Surrogate-model predictions

compound, system, functional, remark, result
α-CaF2, As on the F sublattice immediately neighbouring substitutional Cu on the Ca site, surrogate HSE06, shallow levels aren't counted, CBM-referenced depth of ε(+1/0) 5.38 eV
polar orthorhombic HfO2, Y on the Hf site beside Ag substituting for Hf, ML-predicted HSE06, shallow levels aren't counted, -2/-3 transition level relative to the CBM (downward) 4.18 eV